Estimated by a model fitted to DFT

ML-estimated HSE06 hybrid DFT run on monoclinic HfO2 (P21/c), Be on Hf's site next to Ti on Hf's site finished: binding energy for E_F at the CBM (positive = bound) = -0.53 eV